# Machine-learning estimates for materials that may not exist (not first-principles results)

We ran ML-r2SCAN+rVV10 on amorphous Ca50Si40Mg10 oxide (remark: a learned potential made the glass) and found that its tensile modulus is 77 GPa.

When W₇₈Zr₁₃B₉ glass is calculated with ML-r2SCAN meta-GGA (remark: a learned potential made the glass; the modulus is about 15% above a fully relaxed glass's), the tensile modulus is 195 GPa.

When amorphous Ge44Te24Se15S17 is calculated with ML-r2SCAN+rVV10 (remark: a learned potential made the glass), the tensile modulus is 26.5 GPa.

We ran ML-r2SCAN+rVV10 on amorphous B₅₈H₄₂ (1.469 g/cm3) (remark: a learned potential made the glass) and found that its tensile modulus is 75 GPa.